{"compound": "SSc4Te4", "space_group": "I4/m", "system": "(110) facet", "method": "ML-r²SCAN", "surface energy [J/m2]": 0.4}
{"compound": "B4CuTa3", "space_group": "Pnnm", "system": "(110) facet", "method": "ML-r²SCAN", "surface energy [J/m2]": 3.1}
{"compound": "MgSbY", "space_group": "I4/mmm", "method": "ML-r2SCAN+rVV10", "plasma frequency [eV]": 3.3}
{"compound": "RaCu2O4", "space_group": "Fmmm", "method": "ML-r2SCAN+U", "estimated band gap [eV]": 1.2}